At the ML-DFT-r2SCAN level, the Bi_Nb + Nb_Bi antisite pair in BiNb₇O₁₉ (No. 188) (charge: 0) shows an energy to exchange two nearby atoms of 1.74 eV.
According to ML-DFT-r2SCAN, Sn/V site exchange in V₃SnC (No. 63) (charge: 0) has an energy to exchange two nearby atoms of 3.59 eV.
At the ML-r²SCAN+U level, the Ge_Al + Al_Ge antisite pair in Al₂Zr₂GeO₆(BO₃)₂ (No. 5) (charge: 0) shows an energy to exchange two nearby atoms of 0.57 eV.
At the ML-DFT-r2SCAN level, the C_Bi + Bi_C antisite pair in Hf₈CBi₇ (No. 225) (charge: 0) shows an energy to exchange two nearby atoms of 3.61 eV.
At the ML-DFT-r2SCAN level, the Zr_Mg + Mg_Zr antisite pair in Mg₂Ir₅ZrB₂ (No. 127) (charge: 0) shows an energy to exchange two nearby atoms of 0.76 eV.
According to ML-DFT-r2SCAN, the Ag_Sn + Sn_Ag antisite pair in AgIn₄Sn (No. 70) (charge: 0) has an energy to exchange two nearby atoms of 0.16 eV.
According to ML-DFT-r2SCAN, the W_Ti + Ti_W antisite pair in Ti₃W₂O₁₂ (No. 60) (charge: 0) has an energy to exchange two nearby atoms of 2.10 eV.
At the ML-r²SCAN+U level, the La_Nb + Nb_La antisite pair in La₄Nb₃O₁₀ (No. 64) (charge: 0) shows an energy to exchange two nearby atoms of 5.10 eV.
At the ML-DFT-r2SCAN level, the Ti_Rh + Rh_Ti antisite pair in TiRh₃ (No. 221) (charge: 0) shows an energy to exchange two nearby atoms of 1.65 eV.
At the ML-r²SCAN+rVV10 level, Ge and Mn on each other's sites in MnGe7O8 (R3m) (charge: 0) shows an energy to exchange two nearby atoms of 1.39 eV.
At the ML-DFT-r2SCAN level, the Ga_Pt + Pt_Ga antisite pair in Nb₇Ga₇SiPt₂₃ (No. 38) (charge: 0) shows an energy to exchange two nearby atoms of 0.74 eV.
At the ML-DFT-r2SCAN level, the Ti_Hf + Hf_Ti antisite pair in ordered Hf₀.₂₅Ti₀.₇₅N (No. 221) (charge: 0) shows an energy to exchange two nearby atoms of -0.34 eV.
According to ML-DFT-r2SCAN, the La_Sn + Sn_La antisite pair in La₄Sn₂N (No. 139) (charge: 0) has an energy to exchange two nearby atoms of 3.98 eV.
According to ML-DFT-r2SCAN, the Al_Mn + Mn_Al antisite pair in Mn₂AlN (No. 160) (charge: 0) has an energy to exchange two nearby atoms of 0.66 eV.
According to ML-DFT-r2SCAN, the Nb_La + La_Nb antisite pair in La₃Zr₃Nb₃Se₅S₆ (No. 194) (charge: 0) has an energy to exchange two nearby atoms of 4.14 eV.
At the ML-DFT-r2SCAN level, the Ge_Pb + Pb_Ge antisite pair in lead orthogermanate (No. 33) (charge: 0) shows an energy to exchange two nearby atoms of 2.94 eV.